orthorhombic VReN4H4 (space group Pmma) by ML-r²SCAN+rVV10 => K_0 86 GPa
RbCl(100) [Fm-3m] on a NiO(100) [Fm-3m] substrate by ML-r²SCAN+rVV10 with HSE06 band edges => E_v(RbCl) - E_v(NiO) -2.16 eV
monoclinic PtGeAs (space group P2/m), neutral germanium vacancy, Ge-rich by ML-r²SCAN => E_form 2.26 eV
P-3m1 Ti2O(01-11) on P3221 CaIr2P2(0001) by ML-r²SCAN+rVV10 with HSE06 band edges (remark: this method failed a lab check) => n-type Schottky barrier 0.47 eV
non-crystalline germanium-arsenic-selenium (36 at.% Ge, 21 at.% As and 43 at.% Se) by ML-r²SCAN+D3 (remark: a learned potential made the glass) => predicted band gap excluding tail states 1.41 eV
orthorhombic ordered Ge0.5Sn0.5 (space group Pnma), (100) slab by ML-r²SCAN => surface energy per unit area 0.66 J/m2
Pd3Al4Ge (space group R-3m) by ML-r²SCAN => G 36.9 GPa
RhSb on GaSb(110) by ML-r²SCAN with HSE06 band edges (remark: this method failed a lab check) => n-type Schottky barrier 0.41 eV
orthorhombic TaCr11 (space group Immm) by ML-r²SCAN => free-carrier plasma frequency 2.41 eV
orthorhombic Li4BeCl6 (space group Imm2) by ML-DD-r²SCANH with spin-orbit coupling => predicted band-gap energy 9.56 eV
orthorhombic NpRhO4 (space group Cmmm), neutral neptunium vacancy, Np-rich by ML-r²SCAN => E_form 10.73 eV
Y2HfO4F2 (space group Im-3m), (110) surface, from the bulk band edges by ML-HSE => IP 7.01 eV
monoclinic CaAgSbTe3 (space group P21/m), nitrogen substituting for tellurium by ML-HSE (remark: further charges may be stable) => ε(0/−1) − E_v 0.00 eV
orthorhombic BaPdIn3 (space group Cmcm) by ML-r²SCAN => predicted band-gap energy 0.00 eV
Hf5Si3/6H-SiC(0001) stack by ML-r²SCAN => interface energy E_int 1.80 J/m2
triclinic La6Pt4Bi (space group P-1) by ML-r²SCAN => K_0 59 GPa
tetragonal Cr2Ge (space group I4/mmm), (105) slab by ML-r²SCAN => work function 4.31 eV
orthorhombic Ca2TiO4 (space group Fddd) by ML-r²SCAN => r2SCAN-calculated ε_inf 3.36
tetragonal YCuAlAs (space group P4/nmm), (112) slab by ML-RPBE => RPBE E_ad(OH) -1.62 eV
triclinic Ba2MnMo3P2O17 (space group P-1) by ML-r²SCAN+U => electron band mass 11.5 m0
hexagonal Mn2GaNbS6 (space group P63/mcm) by ML-r²SCAN+rVV10 => predicted band-gap energy 0.00 eV
β-Ga2O3/β-Al1.25In0.5Ga0.25O3 heterostructure grown on β-AlGaO3(010) by an ML model of a dielectric-dependent hybrid with spin–orbit coupling (remark: this method failed a lab check) => E_c(β-Al1.25In0.5Ga0.25O3) - E_c(β-Ga2O3) 0.33 eV
orthorhombic ordered Ti0.875Zr0.125O2 (space group Immm), temperature: 300 by ML-r²SCAN => isotropic average of the lattice thermal conductivity tensor at room temperature without isotopic disorder (phonon Boltzmann equation, r2SCAN meta-GGA) 3.5 W m⁻¹ K⁻¹
La (space group P63/mmc), dilute Ge solute by ML-r²SCAN => solution enthalpy referenced to the pure solute element -1.39 eV